Estimates from a network trained on simulations for possibly hypothetical materials (not calculations):

Q: What does ML-r2SCAN give for the Cl impurity in Ti at T = 700 K?
A: The free energy change per solute atom on segregation from the bulk to grain boundaries is -0.37 eV.

Q: What does ML-r2SCAN give for the Y impurity in Cu at T = 700 K?
A: The free energy change per solute atom on segregation from the bulk to grain boundaries is -1.42 eV.